| formula | symmetry | theory | photon energy at which the direct absorption coefficient reaches 10 μm⁻¹ [eV] |
|---|---|---|---|
| Al2GeSe4 | Cccm | ML-r²SCAN+rVV10 shifted to the HSE06 gap | 2.67 |
| Ge3ReSe3Cl | R3m, no. 160 | ML-r²SCAN shifted to the HSE06 gap | 2.32 |
| RbPt2S3 | R-3m | ML-r²SCAN+rVV10 shifted to the HSE06 gap | 2.51 |
| InAl2Ba4RbO11 | P2_1, no. 4 | ML-r²SCAN shifted to the HSE06 gap | 5.69 |
| C11H10O4 | P31c | ML-r²SCAN+rVV10 shifted to the HSE06 gap | 4.54 |
| RuNa2F5 | C2/c, no. 15 | ML-r²SCAN+U shifted to the HSE06 gap | 5.80 |
| C8H18In2 | P2_1/c, no. 14 | ML-r²SCAN+rVV10 shifted to the HSE06 gap | 5.22 |
| CaBa2Te3 | P-3m1, no. 164 | ML-r²SCAN+rVV10 shifted to the HSE06 gap | 3.00 |
| C12H9Cl2CuN3S | Cc | ML-r²SCAN+rVV10 shifted to the HSE06 gap | 3.13 |
| Na2PdRuF8 | C2/c | ML-r²SCAN shifted to the HSE06 gap | 3.82 |
| MnC2O4 | P21/c | ML-r²SCAN+U shifted to the HSE06 gap | 5.36 |
| Bi4Tl3Nb3F24 | C2/m, no. 12 | ML-r²SCAN shifted to the HSE06 gap | 4.21 |
| ZrLaO(AsO4) | C2/c | ML-r²SCAN shifted to the HSE06 gap | 5.06 |
| NbCs4SbS3 | R3m, no. 160 | ML-r²SCAN+rVV10 shifted to the HSE06 gap | 2.49 |
| RbLaSe4 | P4/nbm | ML-r²SCAN+rVV10 shifted to the HSE06 gap | 2.84 |
| CdYCsS3 | Cmcm, no. 63 | ML-r²SCAN+rVV10 shifted to the HSE06 gap | 4.23 |
| Zn4IrTh | F-43m, no. 216 | ML-r²SCAN shifted to the HSE06 gap | 1.43 |
| MgP4O6Cl10 | P-1, no. 2 | ML-r²SCAN+rVV10 shifted to the HSE06 gap | 6.78 |
| KNa2La3Be3Se9 | P2/m | ML-r²SCAN+rVV10 shifted to the HSE06 gap | 3.57 |
| AlPbLiF6 | P312, no. 149 | ML-r²SCAN shifted to the HSE06 gap+SOC | 6.32 |
| NbBa5N5 | Pbcm, no. 57 | ML-r²SCAN shifted to the HSE06 gap | 2.84 |
| Zr3FAt7 | P3m1, no. 156 | ML-r²SCAN+rVV10 shifted to the HSE06 gap | 1.65 |
| LaCs(CO3)2 | C2/c | ML-r²SCAN shifted to the HSE06 gap | 7.31 |
| Cs4BaU3O12 | Im-3m | ML-r²SCAN shifted to the HSE06 gap+SOC | 4.25 |
| BaThF6 | Fm-3m, no. 225 | ML-r²SCAN shifted to the HSE06 gap | 9.74 |
| Sr2SiMoO6 | P-1, no. 2 | ML-r²SCAN+U shifted to the HSE06 gap | 2.79 |
| C20H25SeO4 | P1, no. 1 | ML-r²SCAN+rVV10 shifted to the HSE06 gap | 3.99 |
| Zn3ScY2K2CsSe9 | P-1, no. 2 | ML-r²SCAN+rVV10 shifted to the HSE06 gap | 3.45 |
| TaSiO4 | P31m, no. 157 | ML-r²SCAN+U shifted to the HSE06 gap | 3.01 |
| Ge15H12CdN4O4 | P-1 | ML-r²SCAN+rVV10 shifted to the HSE06 gap | 3.04 |
| CsBiO(Cr2O7) | P21/c | ML-r²SCAN+U shifted to the HSE06 gap | 3.72 |
| Lu2Y4Se3O6 | P-3m1, no. 164 | ML-r²SCAN shifted to the HSE06 gap | 4.35 |